These calculated values have been blurred a little, so none is exact

2H-AlN, C on N's site next to O on N's site / approximate HSE06 / 0/-2 level, VBM-referenced 5.4 eV
HfO2 (space group Pca21), hafnium vacancy / approximate HSE06 (remark: the host may rearrange around v_Hf(-1); v_Hf can rearrange into a lower defect) / transition level above valence band (-1/-2) 1.81 eV
corundum (Al2O3), Cl in place of one O atom / approximate HSE06 (remark: the host may rearrange around Cl_O(-1)) / ε(+1/-1) above the valence band maximum 7.44 eV
diamond cubic Si (space group Fd-3m), nearest-neighbour configuration of substitutional Zn on the Si site and Cu at an interstitial site / approximate HSE06 / 0/-1 level, VBM-referenced 0.28 eV
diamond, B on C's site next to interstitial C / approximate HSE06 / transition level above valence band (0/-1) 2.31 eV
4H-SiC (space group P63mc), interstitial C beside As in place of one Si atom / approximate HSE06 / (0/-1) level measured from the valence band maximum 2.06 eV
Hf0.5Zr0.5O2 in hafnia's polar orthorhombic form, with Hf and Zr in alternate (001) planes, nearest-neighbor pair of a vacant Zr site and Si on the Hf site / approximate HSE06 (remark: Si_Hf–v_Zr(0) can rearrange into a lower defect; the host may rearrange around Si_Hf–v_Zr(0); the host may rearrange around Si_Hf–v_Zr(-1); Si_Hf–v_Zr can rearrange into a lower defect) / position of the 0/-1 level above the VBM 1.03 eV
hexagonal La2O3 (space group P-3m1), C on O's site / approximate HSE06 (remark: the host may rearrange around C_O(+2)) / +2/0 level relative to the VBM 2.65 eV
In0.5Ga0.5As, with In and Ga in alternate (001) planes (the real alloy is mostly random), interstitial H next to Si on the In sublattice / approximate HSE06 / thermodynamic charge transition level (+2/0) from the valence band 0.66 eV
β-Si3N4, complex of B replacing a Si atom and Si on the N site / approximate HSE06 (remark: B_Si–Si_N(0) can rearrange into a lower defect; B_Si–Si_N(-2) can rearrange into a lower defect; B_Si–Si_N can rearrange into a lower defect) / 0/-2 level, VBM-referenced 3.56 eV
zinc-blende ZnSe, Li at a Zn site next to substitutional Li on the Zn sublattice / approximate HSE06 / thermodynamic 0/-2 level above the valence band 0.66 eV
α-quartz SiO2 (space group P3221), first-neighbour pair formed by Ga substituting for Si and Ga occupying one Si site / approximate HSE06 (remark: the host may rearrange around Ga_Si–Ga_Si(+1)) / energy of the +1/0 transition above the valence band top 0.12 eV